Machine-learning estimates, not calculations

Compound  Symmetry  Case  Functional  Result
LaAlO3  -  interstitial N atom in the -3 charge state, rhombohedral  surrogate r2SCAN  long-range migration barrier 1.76 eV
C  -  Zn on interstitial sites carrying total charge +2, diamond-cubic  surrogate r2SCAN  migration energy 0.88 eV
SiC  -  Fe_C–V_C complex with charge 0, 4H  ML-r2SCAN  diffusion barrier 4.32 eV
Si2N2O  Cmc21  B_i in the 0 charge state, orthorhombic  ML-estimated r2SCAN  migration barrier 2.08 eV
ZnS  F-43m  +4 state of Se_int, zinc-blende  ML-estimated r2SCAN  migration barrier 1.6 eV
SnO  P4/nmm  mobile interstitial K carrying total charge +1, tetragonal  estimated r2SCAN  migration barrier 0.6 eV
cubic BN  -  Br_N–V_N complex [+3]  ML-predicted r2SCAN  kinetic barrier to long-range diffusion 7.22 eV
Ga2O3  C2/m  mobile interstitial Ni with charge 0, β-phase  ML-r2SCAN  migration barrier 0.39 eV
YOF  -  interstitial Lu atom in charge state +1, rhombohedral  ML-r2SCAN  migration barrier 1.87 eV
HfO2  P21/c  I_O + V_O complex, q = +3, monoclinic  ML-predicted HSE06  long-range migration barrier 2.93 eV
BAs  F-43m  migration of interstitial hafnium, zinc-blende, charge 0  ML-estimated r2SCAN  migration enthalpy 2.58 eV
ZrO2  -  interstitial Zn in charge state +2, monoclinic  estimated HSE06  long-range migration barrier 2.19 eV
WS2  -  interstitially diffusing Ge in charge state 0, bulk 2H  surrogate r2SCAN  rate-limiting migration barrier 1.09 eV
CoSi2  Fm-3m  K on Si moving with a neighbouring V_Si, fluorite-type  estimated r2SCAN  kinetic barrier to long-range diffusion 2.25 eV
wurtzite GaN  -  Ta interstitial carrying total charge +1  estimated r2SCAN  hopping barrier for long-range diffusion 1.34 eV
bixbyite Y2O3  -  interstitial B atoms [+3]  estimated r2SCAN  kinetic barrier to long-range diffusion 2 eV
TiO2  I41/amd  Ba(Ti) diffusing via V(Ti) in charge state -6, anatase  surrogate HSE06  migration enthalpy 2.24 eV
orthorhombic YF3  -  F-site S with an adjacent F vacancy in the -2 charge state  estimated r2SCAN  long-range migration barrier 2.09 eV
GaSb  -  Sc(Ga) diffusing via V(Ga) with charge -3, zinc-blende  estimated r2SCAN  migration energy 1.91 eV
CaF2  Fm-3m  vacancy-assisted Sn on Ca sites (with V_Ca) [-2], fluorite-type  ML-estimated r2SCAN  long-range migration barrier 1.99 eV
Si  -  interstitially diffusing Zr in charge state +1, diamond-cubic  ML-predicted HSE06  long-range migration barrier 2.36 eV
Y3Al5O12  Ia-3d  interstitial W atoms carrying total charge +6, garnet  surrogate HSE06  energy barrier for diffusion (excluding formation) 1.94 eV
AlAs  F-43m  Zr migration by the interstitial mechanism, zinc-blende, charge +1  estimated HSE06  migration barrier 2.27 eV
Cu2O  -  interstitially diffusing Si, q = +4, cuprite  ML-predicted r2SCAN  migration barrier 1.12 eV
La2O3  P-3m1  interstitially diffusing As, q = +5, hexagonal  ML-predicted r2SCAN  migration barrier 1.89 eV
bulk 2H-MoS2  -  +3 state of In on interstitial sites  estimated r2SCAN  diffusion barrier 1.27 eV
wurtzite OZn  P63mc, no. 186  vanadium interstitial migration, q = +1  surrogate HSE06  migration barrier 1.21 eV
In2O3  Ia-3  carbon migration by the vacancy mechanism, bixbyite, on O's site, paired with a vacancy of O, charge 0  surrogate HSE06  diffusion barrier 1.94 eV
rutile GeO2  -  +1 state of diffusing Nb interstitials  surrogate r2SCAN  migration energy 1.76 eV
SiO2  -  Al(i)(0), α-quartz  estimated r2SCAN  migration barrier 1.12 eV
BeO  P63mc  C_Be bound to a nearest-neighbour Be vacancy carrying total charge -2, wurtzite  ML-predicted HSE06  long-range migration barrier 2.4 eV
ZrSiO4  I41/amd  platinum migration by the interstitial mechanism, zircon-type, charge +1  estimated r2SCAN  migration barrier 0.81 eV